Estimates from a network trained on simulations for possibly hypothetical materials (not first-principles results)

When a neutral vacant cobalt site in tetragonal Co2Pt (space group #141) (Co-rich) is calculated with ML-r2SCAN meta-GGA, the defect formation enthalpy ΔH_f is 1.38 eV. When a film of hexagonal BaAgSb(0001) on tetragonal PdS(101), lattice match 2 is calculated with ML-r2SCAN+rVV10 (remark: this method failed a lab check), the work per unit area to separate the interface into two free surfaces is 1.34 J/m². When a magnesium-for-aluminum substitution in cubic AlGa7P8 (space group #216) (in the growth limit that most favours this defect) is calculated with ML-r2SCAN with HSE06 band edges (remark: further charges may be stable), the defect formation energy at mid-gap is 0.49 eV. When a calcium-for-oxygen substitution in rhombohedral Mg3O6Te (space group #148) is calculated with ML-r2SCAN with HSE06 band edges (remark: further charges may be stable), the charge-state transition level (1−/0) referenced to the VBM is 4.36 eV. When a neutral vacant sulfur site in trigonal Hf4MnS10V (space group #162) (S-rich) is calculated with ML-r2SCAN meta-GGA, the defect formation enthalpy ΔH_f is 3.96 eV. When monoclinic Al12Gd12O41Sr6 (space group #8) is calculated with ML-r2SCAN meta-GGA, the hole eff. mass is 3.4 m_e. When the In0.1875Ga0.8125As0.25P0.75/AlAs0.0625P0.9375 heterojunction, strained to GaAs (001) is calculated with ML-HSE06 + spin-orbit coupling (remark: this method failed a lab check), the electron barrier from the first layer into the second layer is -0.51 eV. When tetragonal Tb5Te4 (space group #123) is calculated with ML-r2SCAN+rVV10 (remark: 4f levels left out), the estimated band-gap energy is 0.00 eV.